{"formula": "Ibam SiSe2(010) on F-43m AlP(110), fit 2", "xc": "ML-r2SCAN+rVV10 with HSE06 band edges", "valence band step from AlP to SiSe2 [eV]": -0.21}
{"formula": "half-Heusler YNiSb (110) on an InSe (0001) [P6_3/mmc] substrate", "xc": "ML-r2SCAN+rVV10 with HSE06 band edges", "valence band step from InSe to YNiSb [eV]": 0.90}
{"formula": "rhombohedral MgAl2Se4 (0001) on a HfO2 (011) [Pbca] substrate", "xc": "ML-r2SCAN+rVV10 with HSE06 band edges", "valence band step from HfO2 to MgAl2Se4 [eV]": 1.71}
{"formula": "Fd-3m Ge(100) on P21/c TlAsS2(001)", "xc": "ML-r2SCAN+rVV10 with HSE06 band edges", "valence band step from TlAsS2 to Ge [eV]": 1.43}
{"formula": "hexagonal MoS2 (0001) on a tetragonal CuInS2 (110) substrate, lattice match 2", "xc": "ML-r2SCAN+rVV10 with HSE06 band edges", "valence band step from CuInS2 to MoS2 [eV]": 0.01}
{"formula": "trigonal TiS2 (0001) on an ε-GaSe (0001) substrate", "xc": "ML-r2SCAN+rVV10 with HSE06 band edges", "valence band step from GaSe to TiS2 [eV]": -0.27}
{"formula": "cubic FeSi (100) on a half-Heusler LiAlSi (110) substrate", "xc": "ML-r2SCAN+rVV10 with HSE06 band edges", "valence band step from LiAlSi to FeSi [eV]": -0.59}
{"formula": "half-Heusler LiAlGe (100) on a cubic Si (100) substrate", "xc": "ML-r2SCAN+rVV10 with HSE06 band edges", "valence band step from Si to LiAlGe [eV]": 0.60}
{"formula": "I41/a BaAu2O4(112) on Fm-3m MgO(100)", "xc": "ML-r2SCAN+rVV10 with HSE06 band edges", "valence band step from MgO to BaAu2O4 [eV]": 0.44}
{"formula": "Fm-3m BaO(100) on R-3c Al2O3(0001)", "xc": "ML-r2SCAN+rVV10 with HSE06 band edges", "valence band step from Al2O3 to BaO [eV]": 2.06}
{"formula": "orthorhombic Si2N2O (010) on a rhombohedral KErTe2 (10-14) substrate", "xc": "ML-r2SCAN+rVV10 with HSE06 band edges", "remark": "4f levels left out", "valence band step from KErTe2 to Si2N2O [eV]": -2.20}
{"formula": "F-43m ZnSe(111)A on C2/c ZnSiO3(110)", "xc": "ML-r2SCAN+rVV10 with HSE06 band edges", "valence band step from ZnSiO3 to ZnSe [eV]": 2.81}
{"formula": "fluorite-type HgF2 (111) on a cubic B (110) substrate", "xc": "ML-r2SCAN+rVV10 with HSE06 band edges", "valence band step from B to HgF2 [eV]": -2.12}
{"formula": "pyrochlore La2Zr2O7 (110) on a cubic KZnF3 (100) substrate, lattice match 3", "xc": "ML-r2SCAN+rVV10 with HSE06 band edges", "valence band step from KZnF3 to La2Zr2O7 [eV]": 1.23}
{"formula": "I222 Ag2BaSnSe4(001) on F-43m CuI(110)", "xc": "ML-r2SCAN+rVV10 with HSE06 band edges", "valence band step from CuI to Ag2BaSnSe4 [eV]": 0.49}
{"formula": "monoclinic Zn2V2O7 (110) on a hexagonal BN (0001) substrate", "xc": "ML-r2SCAN+rVV10 with HSE06 band edges", "valence band step from BN to Zn2V2O7 [eV]": -1.74}